| Formula | Symmetry | Method | Predicted Eg [eV] |
|---|---|---|---|
| monoclinic calcium nickel neptunium selenide Ca2NiNpSe6 | P21/c | ML-HSE06 | 0.79 |
| monoclinic Fe9Ga4Al3K16O32 | P21/m | an ML model of an optimally tuned hybrid with spin-orbit coupling | 4.59 |